ML estimates for possibly hypothetical materials:

ordered Ba0.875Sr0.125AgSeF (P4/nmm, #129), point defect v_{Ba}^{×}, Ba-rich limit by ML-r2SCAN → E_form 6.74 eV
Zr8Tc (R32, #155), point defect v_{Zr}^{×}, Zr-rich limit by ML-r2SCAN → E_form 1.99 eV
CuAsTeSe (Pnma, #62), point defect v_{As}^{×}, As-rich limit by ML-r2SCAN+rVV10 → E_form 0.89 eV
CaThN2 (R-3m), neutral N vacancy, N-rich by ML-r2SCAN → E_form 3.79 eV
AgNi4Ir4 (I4/mmm, #139), point defect v_{Ag}^{×}, Ag-rich limit by ML-r2SCAN → E_form 0.88 eV
ScTi5C6 (C2/m), neutral C vacancy, C-rich by ML-r2SCAN → E_form 0.02 eV
ZnGeP2 (ZGP) (I-42d, #122), point defect v_{P}^{×}, P-rich limit by ML-r2SCAN → E_form 2.41 eV
MgCuSb (F-43m, #216), point defect v_{Cu}^{×}, Cu-rich limit by ML-r2SCAN → E_form -0.02 eV